Machine-learning estimates, not calculations

Task: estimate the ML-estimated HSE06 result for a pair made of F incorporated on the S sublattice and Mn incorporated on the Mo sublattice in molybdenite (MoS2) (P63/mmc, No. 194) (remark: shallow levels aren't counted).
Answer: (0/−1) thermodynamic transition level above the valence band edge 1.15 eV

Q: What does ML-predicted HSE06 give for Mg on Si's site next to Sb on Si's site in diamond cubic Si (Fd-3m)?
A: The binding energy for Mg_Si (q = 0) + Sb_Si (q = +1) → (Mg_Si–Sb_Si) (q = +1) (isolated defects minus complex) is 0.68 eV.

Q: What does ML-estimated HSE06 give for a pair made of Ba incorporated on the W sublattice and P incorporated on the Se sublattice in 2H-WSe2 (remark: shallow levels aren't counted)?
A: The (+1/0) thermodynamic transition level below the conduction band edge is 1.23 eV.

Task: estimate the estimated r²SCAN result for the As–vacancy pair moving on the S sublattice in zinc-blende ZnS (F-43m, No. 216) (q = 0).
Answer: migration barrier 2.25 eV

Task: estimate the surrogate HSE06 result for a pair made of Fe incorporated on the Al sublattice and Ge incorporated on the Al sublattice in alpha-Al2O3 (R-3c, No. 167).
Answer: binding energy for n-type limit, E_F = E_c (isolated defects minus complex) -0.88 eV

Q: What does ML-HSE06 give for a pair made of the Co interstitial and the O interstitial in 4H-SiC (remark: shallow levels aren't counted)?
A: The (+2/+1) thermodynamic transition level above the valence band edge is 0.64 eV.

Q: What does ML-predicted HSE06 give for a pair made of C incorporated on the Ti sublattice and the F interstitial in rutile TiO2 (P42/mnm, No. 136)?
A: The binding energy for C_Ti (q = -2) + F_i (q = -1) → (C_Ti–F_i) (q = -3) (isolated defects minus complex) is 0.36 eV.

Task: estimate the ML-estimated HSE06 result for a pair made of the Be interstitial and the H interstitial in hexagonal GaN.
Answer: binding energy for n-type limit, E_F = E_c (isolated defects minus complex) 2.06 eV

Task: estimate the ML-HSE06 result for a pair made of Ti incorporated on the Hf sublattice and the N interstitial in monoclinic ordered Hf0.5Zr0.5O2 (Pc, No. 7) (ordered alloy structure).
Answer: binding energy for Ti_Hf (q = 0) + N_i (q = +2) → (Ti_Hf–N_i) (q = +2) (isolated defects minus complex) 0.56 eV

Task: estimate the estimated HSE06 result for a pair made of Br incorporated on the O sublattice and Zr incorporated on the Si sublattice in quartz (SiO2) (P3221, No. 154).
Answer: binding energy for p-type limit, E_F = E_v (isolated defects minus complex) 1.04 eV

Task: estimate the ML-estimated HSE06 result for a pair made of As incorporated on the O sublattice and F incorporated on the O sublattice in bixbyite In2O3.
Answer: binding energy for As_O (q = +5) + F_O (q = +1) → (As_O–F_O) (q = +6) (isolated defects minus complex) -1.29 eV

Q: What does surrogate HSE06 give for a pair made of a Sn substitutional and the Cu interstitial in diamond-cubic Ge?
A: The binding energy for Sn_Ge (q = 0) + Cu_i (q = +1) → (Sn_Ge–Cu_i) (q = +1) (isolated defects minus complex) is 0 eV.